NbIr₃ in #166
functional: ML-r2SCAN meta-GGA
energy of the lowest non-ferromagnetic order relative to the ferromagnetic state: 1 meV per magnetic atom

MnCr4N4 in R3m
functional: ML-r2SCAN meta-GGA
energy of the lowest non-ferromagnetic order relative to the ferromagnetic state: -263 meV per magnetic atom

Er₆Mn₃Nb₃PN in #227
functional: ML-r2SCAN meta-GGA
remark: 4f moments left out
energy of the lowest non-ferromagnetic order relative to the ferromagnetic state: -54 meV per magnetic atom

Mn₁₆Cr₄Co₂₆Si₁₆As₃ in #166
functional: ML-r2SCAN meta-GGA
energy of the lowest non-ferromagnetic order relative to the ferromagnetic state: 52 meV per magnetic atom